These calculated values have been blurred a little, so none is exact

Formula  System  Theory  Result
bixbyite Y2O3  0 state of Ni_int  approximate HSE06  migration energy (in all three dimensions) 1.89 eV
SiC  Cu(i) in charge state +1, 3C  approximate r2SCAN  migration enthalpy (in all three dimensions) 2.15 eV
bulk 2H-WS2  H on interstitial sites with charge +1  approximate HSE06  energy barrier for diffusion (excluding formation) (within the (0 0 1) plane) 0.02 eV
ZnO  interstitial Pt atoms, q = 0, wurtzite  approximate r2SCAN  kinetic barrier to long-range diffusion (within the (0 0 1) plane) 1.08 eV